ML-r2SCAN predicts that the (10$\bar{1}$3) surface plane of YHf$_{2}$N$_{3}$ (yttrium hafnium nitride) (P6$_{3}$/mmc) has a work function of 3.06 eV.
ML-r2SCAN predicts that the (111) surface plane of Be$_{2}$Ge (beryllium germanide) (Fm$\bar{3}$m) has a work function of 3.97 eV.
ML-r2SCAN predicts that the (100) surface plane of Ti$_{15}$Cu$_{2}$Mo$_{10}$Pd$_{5}$Rh$_{4}$ (I4/mmm) has a work function of 4.38 eV.
ML-r2SCAN predicts that the (10-12) surface of Sc18Zn5Ge3C10 (P-6m2) has a work function of 3.18 eV.